Neural-network predictions for materials that may not exist (not first-principles results)

[ML-DFT (r2SCAN)] trigonal In2Ga3N5 (P3m1, no. 156): Debye temperature from the mean lattice vibrational frequency = 715 K
[ML-r2SCAN+U] triclinic ZnTa2GaO6 (P1, no. 1): Debye temperature from the mean lattice vibrational frequency = 631 K